Machine-learning estimates, not calculations

## β-Si3N4, complex of Sn substituting for Si and a vacancy on the N site
ML-HSE06 results
binding energy (positive if they attract) (Sn_Si(-2) + v_N(-1) → Sn_Si–v_N(-3)): 1.64 eV

## zinc-blende GaAs, Pd_i in the +2 charge state
surrogate r2SCAN results
migration energy: 0.61 eV

## InGaZnO4 [P2/m], 1NN complex of one Ti atom in place of a host In atom with a vacancy on the Ga sublattice, an ordered alloy
ML-predicted HSE06 results
binding energy of the complex formed via Ti_In(+1) + v_Ga(0) + h⁺ → Ti_In–v_Ga(+2): 0.27 eV

## In2O3 [Ia-3], substitutional Li on the In sublattice diffusing with a In vacancy carrying total charge -5, bixbyite
ML-estimated r2SCAN results
migration enthalpy: 1.6 eV

## diamond (C), Mo at a C site next to a C atom at an interstitial site
ML-predicted HSE06 results
defect-pair binding energy for Mo_C(0) + C_i(0) → Mo_C–C_i(0): 5.05 eV

## La2O3 [P-3m1], interstitial Sc atom carrying total charge +3, hexagonal
ML-predicted HSE06 results
migration barrier: 1.4 eV

## α-quartz SiO2, P_O-K_i pair
ML-HSE06 results
binding energy (positive if they attract) (P_O(-1) + K_i(-1) → P_O–K_i(-2)): 0.2 eV

## fluorite CaF2, Sc atom occupying a Ca site paired with Zr substituting for Ca
ML-estimated HSE06 results
remark: shallow levels aren't counted
ε(0/-1) referenced to the valence band edge: 8.67 eV

## bromellite (beryllia), complex of a B-for-Be substitution and a vanadium interstitial defect
surrogate HSE06 hybrid DFT results
binding energy for (B_Be-vanadium_i)^••• from B_Be^• + vanadium_i^•• (> 0 is attractive): -0.99 eV

## rutile GeO2, complex of a H atom at an interstitial site and a H interstitial
ML-HSE06 results
binding energy at E_F = the valence band's top: -0.22 eV

## bulk 2H-WS2, interstitial F atom in charge state +1
surrogate HSE06 results
rate-limiting migration barrier: 1.71 eV

## litharge-type SnO, nearest-neighbour pair of Al occupying one Sn site and a single K atom replacing Sn
ML-predicted HSE06 results
remark: shallow levels aren't counted
0/-2 thermodynamic level (from VBM): 0.56 eV